RuGe [P213], Ga on Ge's site by ML-DD-RSH-CAM (remark: further charges may be stable) → transition level above valence band (0/-1) 0.00 eV
BaZn(CO3)2 [R3], Ru on Zn's site by ML-r²SCAN with HSE06 band edges (remark: further charges may be stable) → transition level above valence band (0/-1) 4.66 eV
MgCd$_3$Te$_4$ [#121], Co-on-Mg substitution (Co$_{Mg}$) by ML-HSE06 (remark: further charges may be stable) → transition level above valence band (0/-1) 1.76 eV
Cu$_2$MnSnTeSe$_3$ [#8], vacancy on the Cu sublattice (V$_{Cu}$) by ML-r²SCAN with HSE06 band edges (remark: further charges may be stable) → transition level above valence band (0/-1) 0.06 eV
YPSe$_3$S [#2], Mg-on-Y substitution (Mg$_{Y}$) by ML-r²SCAN+rVV10 with HSE06 band edges (remark: further charges may be stable) → transition level above valence band (0/-1) 0.89 eV
PbZnF$_4$ [#36], native F interstitial (F$_{i}$) by ML-r²SCAN with HSE06 band edges (remark: further charges may be stable) → transition level above valence band (0/-1) 1.31 eV
Cu3NbSe2S2 [Cmm2], W on Nb's site by ML-DD-RSH-CAM (remark: further charges may be stable) → transition level above valence band (0/-1) 2.58 eV
Ta$_2$O$_5$ [#15], W-on-Ta substitution (W$_{Ta}$) by ML-r²SCAN with HSE06 band edges (remark: further charges may be stable) → transition level above valence band (0/-1) 4.05 eV
Ga8SbP7 [F-43m], O on Sb's site by ML-HSE06 (remark: further charges may be stable) → transition level above valence band (0/-1) 1.11 eV
Sr2AcZn3Cu2P5 [R3m], Zn on P's site by ML-r²SCAN+rVV10 with HSE06 band edges (remark: further charges may be stable) → transition level above valence band (0/-1) 0.22 eV
SmBiO$_4$ [#15], Bi antisite on the Sm site (Bi$_{Sm}$) by ML-HSE06 (remark: further charges may be stable; 4f levels left out) → transition level above valence band (0/-1) 2.42 eV
Ca6ZrO8 [Fm-3m], Co on Zr's site by ML-r²SCAN with HSE06 band edges (remark: further charges may be stable) → transition level above valence band (0/-1) 2.44 eV
Al2SiO5 [Pnnm], Mg on Al's site by ML-HSE06 (remark: further charges may be stable) → transition level above valence band (0/-1) 1.14 eV
CdAlSbSe [#160], vacancy on the Al sublattice (V$_{Al}$) by ML-r²SCAN with HSE06 band edges (remark: further charges may be stable) → transition level above valence band (0/-1) 0.54 eV
SiP$_2$ [#55], vacancy on the Si sublattice (V$_{Si}$) by ML-HSE06 (remark: further charges may be stable) → transition level above valence band (0/-1) 1.28 eV
Sr$_3$O$_4$ [#14], Cl-on-O substitution (Cl$_{O}$) by ML-r²SCAN+rVV10 with HSE06 band edges (remark: further charges may be stable) → transition level above valence band (0/-1) 2.10 eV